Values estimated by a neural network (not first-principles results):

With ML-r2SCAN, we obtain for Ta5CoRu4 [Pbca, #61] an optical absorption per unit volume of a small spherical particle in water between 400 and 700 nm of 8.9 μm²/μm³.

Calculations on LaPdAuAl2 [P4/nmm, #129] with ML-r2SCAN yield an optical absorption per unit volume of a small spherical particle in water between 400 and 700 nm of 27 μm²/μm³.

Calculations on Sn3Ga [P63cm, #185] with ML-r2SCAN yield an optical absorption per unit volume of a small spherical particle in water between 400 and 700 nm of 7.7 μm²/μm³.

Calculations on Y15Al2Zn28Ga7Ni22 [P-4m2, #115] with ML-r2SCAN yield an optical absorption per unit volume of a small spherical particle in water between 400 and 700 nm of 21 μm²/μm³.

Calculations on Zr3AsAu3 [P63/m, #176] with ML-r2SCAN yield an optical absorption per unit volume of a small spherical particle in water between 400 and 700 nm of 15 μm²/μm³.

Calculations on YRh12B6 [R-3m, #166] with ML-r2SCAN yield an optical absorption per unit volume of a small spherical particle in water between 400 and 700 nm of 14 μm²/μm³.

Calculations on Ba2Zn17Ag5 [Immm, #71] with ML-r2SCAN yield an optical absorption per unit volume of a small spherical particle in water between 400 and 700 nm of 14 μm²/μm³.

With ML-r2SCAN+rVV10, we obtain for NaAg3Cl6 [Cmmm, #65] an optical absorption per unit volume of a small spherical particle in water between 400 and 700 nm of 12 μm²/μm³.